Estimated by a model fitted to DFT

| Formula | Case | Functional | Remark | Result |
|---|---|---|---|---|
| wurtzite AlN | interstitial Fe atom in the first coordination shell of substitutional Ti on the Al site | ML-estimated HSE06 | shallow levels aren't counted | transition level above valence band (+1/0) 3.47 eV |
| ferroelectric orthorhombic HfO2 | Sc_Hf-Cu_i pair | ML-estimated HSE06 | shallow levels aren't counted | position of the 0/-2 level above the VBM 5.12 eV |
| rutile GeO2 | substitutional Sn on the Ge site next to the C interstitial | surrogate HSE06 | shallow levels aren't counted | thermodynamic charge transition level (+4/+2) from the valence band 1.24 eV |
| 4H-silicon carbide | In substituting for Si paired with vanadium substituting for Si | ML-predicted DFT-HSE06 | shallow levels aren't counted | trap level E_t − E_v (0/−) 1.59 eV |